At the ML-r2SCAN meta-GGA level, Sr₂Ca₆Mg₄BePb₃O₁₆(12-32) surface (R3, No. 146) shows a surface energy per unit area of 0.89 J m-2.
According to ML-r2SCAN meta-GGA, the (310) surface of Y5Ag2 (C2/c) has a surface energy per unit area of 1.14 J m-2.